# Machine-learning estimates for real and hypothetical materials

Task: estimate the ML-r²SCAN result for Sc4Ti6N9 in Cm.
Answer: predicted band gap 0.0 eV

Q: What does ML-r²SCAN give for amorphous GeSeS (atomic ratio Ge:Se:S = 32:20:48) (remark: a learned potential made the glass)?
A: The low-frequency dielectric constant is 6.4.

Task: estimate the ML-r²SCAN+rVV10 result for C₆H₈N₂O₄ in P2₁/c.
Answer: predicted band gap 3.2 eV

Q: What does ML-r²SCAN give for Ni7Ge3Mo6RuPt27 in P3m1?
A: The predicted band gap is 0.0 eV.